These calculated values have been blurred a little, so none is exact.

What does approximate r2SCAN give for the activation energy of diffusion of Ti migration by the vacancy mechanism in Nb (Im-3m, bcc, on Nb's site, paired with a vacancy of Nb)? about 3.12 eV.
According to approximate r2SCAN, the activation energy of diffusion for the chromium–vacancy pair moving on the titanium sublattice in hcp Ti (P63/mmc) equals about 2.9 eV.
Going by approximate r2SCAN, the activation energy of diffusion for the ruthenium–vacancy pair moving on the molybdenum sublattice in bcc Mo (Im-3m) should be 4.09 eV.
If approximate r2SCAN is used for Ge migration by the vacancy mechanism in Mo (Im-3m, bcc, on Mo's site, paired with a vacancy of Mo), the resulting activation energy of diffusion is 4.0 eV.
Estimated activation energy of diffusion for Ta migration by the vacancy mechanism in Nb (Im-3m, bcc, on Nb's site, paired with a vacancy of Nb) (approximate r2SCAN): about 3.23 eV.
With approximate r2SCAN, the activation energy of diffusion for the copper–vacancy pair moving on the tungsten sublattice in bcc W (Im-3m) is 4.6 eV.
For reference, the approximate r2SCAN activation energy of diffusion for the cobalt–vacancy pair moving on the gold sublattice in fcc Au (Fm-3m) is 1.5 eV.
The activation energy of diffusion that approximate r2SCAN assigns to the niobium–vacancy pair moving on the tungsten sublattice in bcc W (Im-3m) is about 4.93 eV.
If you need the activation energy of diffusion for Ga migration by the vacancy mechanism in Nb (Im-3m, bcc, on Nb's site, paired with a vacancy of Nb), approximate r2SCAN gives 3.55 eV.
In the approximate r2SCAN description of the germanium–vacancy pair moving on the nickel sublattice in fcc Ni (Fm-3m), the activation energy of diffusion is 2.29 eV.
